Rough figures, taken from calculations and perturbed at random

1. rhombohedral LaAlO3, Mg_Al-V_La pair: approximate HSE06 (remark: the host may rearrange around Mg_Al–v_La(+1); a lower state of Mg_Al–v_La(+1) may be missing) association energy for Mg_Al(0) + v_La(+1) → Mg_Al–v_La(+1) 2.06 eV
2. bixbyite In2O3, V_In vacancy paired with a V_O vacancy: approximate HSE06 (remark: the host may rearrange around v_In–v_O(+3); v_In(+2) can rearrange into a lower defect; the host may rearrange around v_In(+2)) binding energy (positive if they attract) (Fermi level at the host's own trapped hole's level) 0.4 eV
3. zinc-blende InP, nearest-neighbor pair of Sn at an In site and Mg in place of one In atom: approximate HSE06 binding energy of the 0 complex 0.62 eV
4. monoclinic HfO2 (space group P21/c), Nb substituting for Hf immediately neighbouring Si at a site normally held by Hf: approximate HSE06 (remark: some electrons of Si_Hf(-2) may be the host's own) pair binding energy for a Fermi level at the conduction band's bottom 0.16 eV
5. germanium, nearest-neighbor pair of a S_Ge substitution and boron replacing a germanium atom: approximate HSE06 neutral-state association energy 0.8 eV
6. zinc-blende GaAs, S on As's site next to a vacancy of As: approximate HSE06 (remark: S_As–v_As can rearrange into a lower defect; v_As can rearrange into a lower defect) binding energy for E_F pinned at the valence band's top -0.71 eV
7. diamond cubic Si (space group Fd-3m), interstitial H next to interstitial N: approximate HSE06 energy lowering upon pairing, H_i(+1) + N_i(-1) → H_i–N_i(0) 2.36 eV
8. B4 ZnO, first-neighbour pair formed by N on the O sublattice and S substituting for O: approximate HSE06 (remark: N_O–S_O can rearrange into a lower defect; the host may rearrange around N_O(+3)) stabilization energy of the pair in N_O(+3) + S_O(0) → N_O–S_O(+3) 0.45 eV
9. α-Al2O3 (space group R-3c), complex of one La atom in place of a host Al atom and a single H interstitial at nearest-neighbour separation: approximate HSE06 (remark: the host may rearrange around La_Al–H_i(+3)) equilibrium binding energy at the valence band's top -0.14 eV
10. rutile GeO2, complex of antimony replacing a germanium atom and a Si_Ge substitution: approximate HSE06 binding energy of the complex formed via Sb_Ge(+1) + Si_Ge(0) → Sb_Ge–Si_Ge(+1) 0.37 eV
11. wurtzite GaN, B_Ga-In_Ga pair: approximate HSE06 pair binding energy for a Fermi level at mid-gap 0.07 eV
12. β-Ga2O3, single Ca atom replacing Ga as a nearest neighbour of Fe at a site normally held by Ga: approximate HSE06 binding energy (positive if they attract) (Ca_Ga(0) + Fe_Ga(+1) → Ca_Ga–Fe_Ga(+1)) 0.43 eV
13. baddeleyite (ZrO2), Sr on Zr's site next to a vacancy of O: approximate HSE06 binding energy (positive if they attract) (Sr_Zr(-2) + v_O(+2) → Sr_Zr–v_O(0)) 1.6 eV
14. 4H-SiC (space group P63mc), complex of substitutional Cl on the C sublattice and a H atom at an interstitial site: approximate HSE06 (remark: Cl_C–H_i(+4) may not be converged) complex binding energy with E_F at the valence band's top -0.8 eV
15. wurtzite AlN, first-neighbour pair formed by a single Y atom replacing Al and Ga at a site normally held by Al: approximate HSE06 binding energy (positive if they attract) (Fermi level at the conduction band's bottom) -0.01 eV
16. InGaZnO4 (space group P2/m), complex of Al in place of one Ga atom and Li on the Zn site, an ordered alloy: approximate HSE06 binding energy of the complex formed via Al_Ga(0) + Li_Zn(-1) → Al_Ga–Li_Zn(-1) -0.14 eV
17. In0.5Ga0.5As, with In and Ga in alternate (001) planes (the real alloy is mostly random), vacancy on the gallium site beside sulfur on the arsenic site: approximate HSE06 (remark: v_Ga can rearrange into a lower defect) binding energy evaluated at the conduction band's bottom 1 eV
18. low quartz (SiO2), Zr occupying one Si site paired with S at a site normally held by O at nearest-neighbour distance: approximate HSE06 neutral-state association energy 0.19 eV
19. Hf0.5Zr0.5O2 in hafnia's polar orthorhombic form, with Hf and Zr in alternate (001) planes, La atom occupying a Hf site beside Ga in place of one Hf atom: approximate HSE06 (remark: the host may rearrange around Ga_Hf–La_Hf(0)) binding energy for all-neutral constituents 0.91 eV
20. bulk hexagonal BN, carbon at a boron site beside a beryllium atom occupying a boron site: approximate HSE06 binding energy of the pair in charge state 0 1.65 eV
21. cubic Sc2O3 (space group Ia-3), vacancy of Sc next to interstitial H: approximate HSE06 binding energy of the complex formed via v_Sc(-1) + H_i(+1) → v_Sc–H_i(0) 1.77 eV
22. HfSiO4 (space group I41/amd), La on Hf's site next to Si on Hf's site: approximate HSE06 fixed-charge binding energy for La_Hf(-1) + Si_Hf(+1) → La_Hf–Si_Hf(0) 0.39 eV
23. ZrSiO4 (space group I41/amd), substitutional Al on the Si site and substitutional P on the Si site side by side: approximate HSE06 charge-conserving binding energy for Al_Si(0) + P_Si(+1) → Al_Si–P_Si(+1) -0.19 eV
24. rutile SnO2 (space group P42/mnm), single In atom replacing Sn next to Ga at a site normally held by Sn: approximate HSE06 pair binding energy (Ga_Sn(0) + In_Sn(-1) → Ga_Sn–In_Sn(-1)) 0.62 eV
25. rock-salt MgO, Ti occupying one Mg site directly beside Li at a site normally held by Mg: approximate HSE06 equilibrium binding energy at the conduction band's bottom -0.03 eV
26. Si2N2O (space group Cmc21), vacancy of O next to a vacancy of Si: approximate HSE06 (remark: the host may rearrange around v_Si(-2); v_Si can rearrange into a lower defect) fixed-charge binding energy (q = -2) 2.6 eV
27. tetragonal SrTiO3, F substituting for O paired with an O vacancy: approximate HSE06 (remark: sensitive to the host's soft mode; the perfect host can distort, which the reference lacks) equilibrium binding energy at the host's own trapped hole's level -0.31 eV